ML estimates for materials that may not exist.

- amorphous Zn67Zr29Al4 oxide: ML-r²SCAN+rVV10 (remark: a learned potential made the glass) density 5.42 g/cm³
- glassy 85.1ZrO2-8.6Ga2O3-6.3In2O3 (mol%): ML-r²SCAN+rVV10 (remark: a learned potential made the glass) density 5.59 g/cm³
- PbHf0.5Ti0.5O3/YLuO3 heterostructure (substrate: LaAl0.25Sc0.75O3(001)): an ML model of a dielectric-dependent hybrid + SOC (remark: this method failed a lab check) electron barrier from the first layer into the second 2.88 eV
- ordered Li2Te0.5Se0.25S0.25 [P2/m, No. 10]: ML-r²SCAN+rVV10 static dielectric constant 9.7